Estimates, from a fitted model

# ML-estimated bandgap [electronvolts]; ML-estimated melting point [K]; ML-estimated bulk modulus [GPa]; ML-estimated volume per atom [Å³]
PrW3ClO10 = 3.42 1451 82 14.92
HoTl3Cd4O10 = 2.06 1427 138 13.91
EuAgPS4 = 2.34 1107 37.6 22.9
K2ZrCl4Br2 = 3.69 903 14.6 29.8
Co0.05Ba3.95Sb3S8Cl = 1.93 1197 32.1 28.5
Cs1.98Rb0.02Ba3P4O14 = 6.35 1394 36.4 17.74
Cu3Bi6O10I = 1.84 1155 50.0 17.40
Sr2Ti4O9F2 [C2/m] = 3.15 1804 121 12.30
Ba0.2Ca0.8Rh2Se4 = 0.73 1438 78 21.1
Ca3Sc2O6 = 5.44 2226 121 13.21
BaCdSnSe4 = 2.22 1198 27.5 31.1
Ca2GeWO6 [Fm-3m] = 1.36 1844 167 11.45
Na2NiSi3Se8 = 1.76 911 25.2 24.7
CsNa2TeSe6 = 1.71 688 16.9 30.8
Cs2Ge2FeSe6 = 1.59 961 19.3 31.3
KAl2Cr2AsS8 = 1.67 1180 34.2 21.8
Rb4SnAs7 = 0.93 909 20.3 33.2
Cd0.75Mg0.25Te = 1.92 1244 40.0 33.3
CrPr0.7Sb0.3Se3 = 0.64 1416 68 22.7
Cs2AgBi0.08Sb0.92Br6 = 2.14 802 22.9 35.7
Rb6Pr3RuI3Cl15 = 2.18 879 16.7 32.4
BV(TeO4)2 = 2.72 977 42.3 13.02
Ga1.6Cu0.4S2.7 = 2.50 1392 59 20.4
Gd1.8Ho0.2O3 = 5.48 2504 137 15.60